Machine-learning estimates, not calculations

ML-estimated r2SCAN+rVV10 gives Fm-3m NiSi2(110) on Fm-3m ScSb(100) an interfacial work of separation of 1.15 J m-2.
ML-estimated r2SCAN+rVV10 predicts that a tantalum hemicarbide (0001)/YPt2(110) stack has an interfacial work of separation of 4.45 J m-2.
ML-estimated r2SCAN+rVV10 predicts that a copper(111)/HoMg(110) stack has an interfacial work of separation of 2.83 J m-2.
ML-estimated r2SCAN+rVV10 predicts that a silver(111)/copper gallium sulfide (110) stack (remark: this method failed a lab check: work of separation) has an interfacial work of separation of 0.98 J m-2.
ML-estimated r2SCAN+rVV10 gives a zinc germanium nitride (100)/vanadium pentoxide (001) stack an interfacial work of separation of 0.7 J m-2.
ML-estimated r2SCAN+rVV10 gives a Co2MnSi(110)/TiGa3(001) stack an interfacial work of separation of 3.65 J m-2.
ML-estimated r2SCAN+rVV10 predicts that an YMg(100)/tantalum arsenide (001) stack has an interfacial work of separation of 3.22 J m-2.
ML-estimated r2SCAN+rVV10 predicts that a HfMo2(100)/actinium oxide (01-11) stack (remark: this method failed a lab check: work of separation) has an interfacial work of separation of 1.81 J m-2.
ML-estimated r2SCAN+rVV10 gives a V8N(100)/palladium diarsenide (111) stack an interfacial work of separation of 3.78 J m-2.
ML-estimated r2SCAN+rVV10 gives a tantalum nitride (11-20) (P-6m2)/tungsten diselenide (0001) stack (remark: this method failed a lab check: work of separation) an interfacial work of separation of 1.18 J m-2.
ML-estimated r2SCAN+rVV10 predicts that Ag(111) on ZnAl2O4(001) (spinel structure) (remark: this method failed a lab check: a work of adhesion's change between two substrates) has an interfacial work of separation of 0.72 J m-2.
ML-estimated r2SCAN+rVV10 predicts that a calcium(111)/neodymium niobate (22-1) stack (remark: this method failed a lab check: work of separation) has an interfacial work of separation of 1.73 J m-2.
ML-estimated r2SCAN+rVV10 predicts that Fm-3m GeTe(100) on P4/nmm PbBrF(001) has an interfacial work of separation of 0.41 J m-2.
ML-estimated r2SCAN+rVV10 predicts that lithium(110) in contact with N-terminated δ-MoN-structured molybdenum mononitride (11−20) (remark: this method has passed no lab check, and failed one on pairs that react) has an interfacial work of separation of 2.29 J m-2.
ML-estimated r2SCAN+rVV10 gives a niobium(111)/chromium tetraboride (001) stack an interfacial work of separation of 4.45 J m-2.
ML-estimated r2SCAN+rVV10 predicts that Cc Cu2GeSe3(010) on P4/nmm SnO(001) has an interfacial work of separation of 0.48 J m-2.
ML-estimated r2SCAN+rVV10 predicts that aluminum(001) in contact with Ti-terminated 211 MAX-structured Ti2GaC(0001) (remark: this method has passed no lab check, and failed one on pairs that react) has an interfacial work of separation of 4.07 J m-2.
ML-estimated r2SCAN+rVV10 gives a magnesium tungstate (110)/silica(001) (P4_12_12) stack an interfacial work of separation of 2.04 J m-2.
ML-estimated r2SCAN+rVV10 gives P63/mmc Ho(0001) on P63/mmc GaS(0001) (remark: this method failed a lab check: work of separation) an interfacial work of separation of 1.92 J m-2.
ML-estimated r2SCAN+rVV10 gives Cmcm ScGe(111) on P42/mnm TiO2(100) (remark: this method failed a lab check: work of separation) an interfacial work of separation of 1.18 J m-2.
ML-estimated r2SCAN+rVV10 gives a trititanium aluminide (0001)/strontium yttrium oxide (100) stack (remark: this method failed a lab check: work of separation) an interfacial work of separation of 1.15 J m-2.
ML-estimated r2SCAN+rVV10 gives Pm-3m TbHg(111) on Fd-3m YNi2(111) an interfacial work of separation of 3.55 J m-2.
ML-estimated r2SCAN+rVV10 predicts that a divanadium carbide (110)/Ti2AlN(0001) stack has an interfacial work of separation of 4.49 J m-2.
ML-estimated r2SCAN+rVV10 predicts that a TiRe(100)/magnesium silicon arsenide (001) stack (remark: this method failed a lab check: work of separation) has an interfacial work of separation of 3.69 J m-2.